Within ML-DFT-HSE06, chromium replacing aluminum (Cr_Al) in triclinic Ga3AlO6 in P-1 (remark: further charges may be stable) is found to have a (+/0) thermodynamic transition level above the valence band edge of 1.8 eV.

Within ML-r2SCAN with HSE06's shift, amorphous Ge37Sb20Te43 (remark: a learned potential made the glass; this method failed a lab check) is found to have a predicted band gap energy by the Tauc method of 0.4 eV.

Within ML-r2SCAN+rVV10, trigonal NaMg2AlTl2S5 in P3m1 is found to have a Tr(κ_L)/3 of the isotopically pure material at 300 K (BTE, r2SCAN functional) of 1.5 W m⁻¹ K⁻¹.

Within ML-r2SCAN+U+rVV10, triclinic KNa4V4Ag2Br18 in P1 is found to have an unscreened plasma frequency of 0.3 eV.